Properties predicted by machine learning for real and hypothetical materials.

Compound; Symmetry; Theory; Colour CIELAB (L*)
Zn4Sc2Mg; Pmmm; ML-DFT-r2SCAN; 77.7